Q: What does ML-r2SCAN meta-GGA give for Cs4HgSi2Se6 (No. 5)?
A: The Ranganathan–Ostoja-Starzewski anisotropy index is 0.64.

Task: estimate the ML-r2SCAN meta-GGA result for antiperovskite Ti3TlC.
Answer: Ranganathan–Ostoja-Starzewski anisotropy index 0.119

Task: estimate the ML-r2SCAN meta-GGA result for TiPd4Au4 (I4/mmm).
Answer: Ranganathan–Ostoja-Starzewski anisotropy index 0.66

Task: estimate the ML-r2SCAN meta-GGA result for MnInCo10Mo8 (No. 194).
Answer: Ranganathan–Ostoja-Starzewski anisotropy index 0.230

Q: What does ML-r²SCAN+rVV10 give for ThLa (No. 225)?
A: The Ranganathan–Ostoja-Starzewski anisotropy index is 1.87.

Q: What does ML-r2SCAN meta-GGA give for CsAu(BrO3)4 (No. 5)?
A: The Ranganathan–Ostoja-Starzewski anisotropy index is 1.30.

Q: What does ML-r2SCAN meta-GGA give for Ca4In3Ag (Pmm2)?
A: The Ranganathan–Ostoja-Starzewski anisotropy index is 1.50.

Q: What does ML-r2SCAN meta-GGA give for BaGa2GeSi (P3m1)?
A: The Ranganathan–Ostoja-Starzewski anisotropy index is 0.64.

Task: estimate the ML-r2SCAN meta-GGA result for Co6Sn12IrAu3 (No. 166).
Answer: Ranganathan–Ostoja-Starzewski anisotropy index 0.43

Q: What does ML-r2SCAN meta-GGA give for La3Si4 (C2/m)?
A: The Ranganathan–Ostoja-Starzewski anisotropy index is 0.44.

Task: estimate the ML-r2SCAN meta-GGA result for Zr3Pd3MgIn2 (No. 38).
Answer: Ranganathan–Ostoja-Starzewski anisotropy index 0.74

Q: What does ML-r2SCAN meta-GGA give for SrHf5Al3 (No. 64)?
A: The Ranganathan–Ostoja-Starzewski anisotropy index is 0.55.